# Estimates from a network trained on simulations for known or invented materials (not calculations)

With ML-DFT-r2SCAN, we obtain for Y12In4Ir3Rh [Fmmm] a Drude plasma frequency of 1.93 eV.

Calculations on amorphous Fe68Nb23Si9 oxide with ML-r²SCAN with HSE06's shift (remark: a learned potential made the glass; this method failed a lab check) yield a predicted Tauc bandgap E_g of 4.04 eV.

With ML-DFT-r2SCAN, we obtain for La5AsTe4 [Immm] a predicted band-gap energy of 0.00 eV.

With ML-DFT-r2SCAN, we obtain for HfMn6Cu6 [P-6] a Drude plasma frequency of 2.29 eV.

With ML-DFT-r2SCAN, we obtain for Dy3SiC [P4/mmm] an electrical resistivity at 300 K of 52 μΩ-cm.

Calculations on CeGe2IrRh [I4/mmm] with ML-r²SCAN+rVV10, from the Fermi surface yield a mean plasma frequency of 3.02 eV.

Calculations on the (11-20) facet of Ga3O3(VO4) [R3m] (from the bulk band edges) with ML-DFT-r2SCAN yield an ionization potential of 8.49 eV.

With ML-DFT-HSE06, we obtain for the Zr_Y defect in Y4Zr3O12 [P1] (remark: further charges may be stable) a (0/+1) thermodynamic transition level above the valence band edge of 4.98 eV.

Calculations on BaIn2Sn6 [Immm] with ML-DFT-r2SCAN yield a predicted band-gap energy of 0.00 eV.

With ML-DFT-r2SCAN, we obtain for crystalline Ca3LaN4 deposited on ZrO2, with 7 O/nm² at the interface (remark: a learned potential made the glass; this method failed a lab check) a Φ_m,eff of 4.08 eV.

With ML-r²SCAN+rVV10 with HSE06 band edges, we obtain for BaZrO3(110) [Pm-3m]/Cu2ZnGeS4(001) [I-42m] a band offset VBM(film) − VBM(substrate) of -2.46 eV.

Calculations on NaP4N7 [C2/c] (300 K) with ML-DFT-r2SCAN yield an isotopically pure lattice thermal conductivity of 19.4 W/m·K.

Calculations on amorphous GeTeSe (atomic ratio Ge:Te:Se = 20:33:47) with ML-r²SCAN+rVV10 (remark: a learned potential made the glass) yield an energy of formation of -0.06 eV per atom.

With ML-DFT-HSE06, we obtain for the (10-10) surface of MnBr2 [P-62c] (from the bulk band edges) an ionization potential of 7.54 eV.

Calculations on amorphous GaSbSe (atomic ratio Ga:Sb:Se = 17:36:47) with ML-DFT-HSE06 (remark: a learned potential made the glass) yield a predicted E_g (without band tails) of 1.68 eV.

Calculations on In0.4375Ga0.5625As/In0.1875Ga0.8125As on GaAs(001) with ML-HSE06 + SOC (remark: this method failed a lab check) yield a band offset VBM(first layer) − VBM(second layer) of 0.08 eV.